None of the values below was calculated or measured; each is a machine-learned estimate of what the named method would yield. Some random noise has been added.

ML-HSE pair binding energy (neutral defects, positive = bound) for a complex of a C-on-Te substitution and a Co-on-Zn substitution (C_Te–Co_Zn) in cubic ZnTe: about 2.1 eV.
Applied to Te on As's site next to interstitial Li in CuAu-I ordered InGaAs2 (P-4m2, an ordered alloy), ML-HSE gives the binding energy (neutral pair from neutral constituents, energy released on pairing) as 0.21 eV.
System: Ga occupying one Si site placed at the palladium-on-silicon (110) interface (remark: an idealized interface); functional: ML-r²SCAN; segregation energy (negative when the best interface site is more stable than a site inside the semiconductor): -0.5 eV.
Estimated segregation energy (energy change on moving the dopant from inside the semiconductor to its most stable interface site) for a substitutional In atom located at the germanium (111)/Lu₃Si₅ (AlB2 type with ordered vacancies) boundary (remark: an idealized interface) (ML-r²SCAN): about -0.4 eV.
ML-HSE defect binding energy (pair and separate parts all uncharged, positive means bound) for an extra Hf atom on the monolayer and Ca occupying one Mo site on neighbouring sites in molybdenum disulfide monolayer: about 1.76 eV.
Modelling a substitutional S atom at the plane of contact between rhenium and silicon (110) (remark: an idealized interface) with ML-r²SCAN, one finds that the interfacial segregation energy is -2.91 eV.
Within ML-r²SCAN, the interfacial segregation energy for Mo₃Ge on germanium (111) with N at an interstitial site at the interface (remark: an idealized interface) comes to -1.5 eV.
The ML-HSE E_bind (energy released on pairing) for neutral defects for a S-for-O substitution adjacent to a Fe-for-Sn substitution (S_O–Fe_Sn) in tetragonal SnO is 0.4 eV.
Evaluating the separation energy per unit area (after relaxation, impurity kept on the side that minimizes the energy) for lanthanum aluminate (11-20) (rhombohedral perovskite structure) covered first with H at a dose of 3.3e14 cm^-2 and then with iridium (001) (remark: this method failed a lab check: a work of adhesion's change between two substrates) with ML-r2SCAN+rVV10 gives 1.5 J m-2.
System: Mg on Si's site next to interstitial Na in diamond cubic Si (Fd-3m); functional: ML-HSE; complex binding energy for neutral pair from neutral constituents (positive if bound): 1.59 eV.
The ML-r²SCAN number for the relaxed work of separation (impurity left on the energetically preferred surface) of the interface between nickel (001) and zirconia (101) (tetragonal zirconia structure) containing 8.8 atoms/nm² of H (remark: not checked against measurements) is 0.6 J m-2.
Applied to one Zr atom in an interstitial position trapped by a vacant site bordered by four Be in substitutional positions in diamond cubic Si (Fd-3m) (remark: all defects neutral), ML-HSE gives the binding energy of the added interstitial as about 2.4 eV.
If you need the trapping energy (energy released when the neutral cluster binds one more neutral interstitial) for the Al_i defect held at a single Sn4V defect in diamond-cubic germanium (Fd3̄m), ML-HSE gives 3.3 eV.
Using ML-r2SCAN+rVV10, we find that the work of separation after relaxation for Pt₃Sn (111) on lead(II) oxide (001) (litharge structure) with H at an areal density of 10.1 nm^-2 where the two meet (remark: this method failed a lab check: a work of adhesion's change between two substrates) is about 0.5 J m-2.
